Estimates from a network trained on simulations for possibly hypothetical materials

[ML-r2SCAN+rVV10] MgAl2In6Te13 in C2/m: Poisson's ratio ν = 0.286
[ML-DFT (r2SCAN)] Nb6Ru16Ge7 in Fm-3m: Poisson's ratio ν = 0.318
[ML-DFT (r2SCAN)] Na2PdO2 in I4/mmm: Poisson's ratio ν = 0.286
[ML-DFT (r2SCAN)] Ta2GeSi3 in C2221: Poisson's ratio ν = 0.193
[ML-DFT (r2SCAN)] SrPtIn6 in I4/mmm: Poisson's ratio ν = 0.331
[ML-r2SCAN+U] InMn4O6 in P21: Poisson's ratio ν = 0.365
[ML-DFT (r2SCAN)] Co3AuO in Pm-3m: Poisson's ratio ν = 0.320
[ML-DFT (r2SCAN)] Rb14ZrBi2Pd21O33 in I-4: Poisson's ratio ν = 0.327